Neither calculated nor measured, every value below is a machine-learned model's estimate of what the named method would find. Some random noise has been added.

The value we adopt for the ML-estimated r2SCAN energy of segregation (dopant at the optimal interface site minus dopant in the semiconductor) of C occupying one Si site at the interface between Zn and Si(001) (remark: an idealized interface) is -0.9 eV.
Note that the ML-estimated HSE06 neutral-pair binding energy for a defect pair in Hf0.5Zr0.5O2 in hafnia's polar orthorhombic form, with Hf and Zr in alternate (001) planes with O at an interstitial site next to a single H atom replacing O is 3.8 eV.
Checked the ML-estimated HSE06 defect binding energy (pair and separate parts all uncharged, positive means bound) for the C interstitial directly beside La at a site normally held by Si in Si (Fd-3m) and got 1.68 eV.
ML-estimated r2SCAN puts the interfacial dopant segregation energy for a substitutional Sn atom placed at the RuO2 (rutile type)-on-Si(110) interface (remark: an idealized interface) at -0.1 eV.
Here the impurity-modified work of separation for Cu(001) deposited over C impurities at 4.9e14 cm⁻² on rock salt-type VN(110) (remark: not checked against measurements) is given by ML-estimated r2SCAN as 2.11 J/m².
For the N_i defect and an interstitial Na atom side by side in SiGe, ordered as zinc blende (the real alloy is random), the binding energy (neutral pair relative to its separate neutral parts, positive if bound) at the ML-estimated HSE06 level of theory is 1.14 eV.
We consider the Sn(100)/delafossite-type PdCoO2(01-12) junction incorporating B at 6.8 atoms per nm² (remark: this method has passed no lab check, and failed one on pairs that react), for which the ML-estimated r2SCAN+rVV10 work of adhesion (energy per area to part the interface into relaxed surfaces, leaving the impurity where the energy is lower) is 0.89 J/m².
Result for a layer of Tl(0001) on a substrate of Al-ended AlB2(0001) (aluminium diboride structure) with 0.86 ML of F sandwiched between them (remark: not checked against measurements), ML-estimated r2SCAN level, work of separation (relaxed, with the impurity staying on whichever surface gives the lower energy): 0.3 J/m².
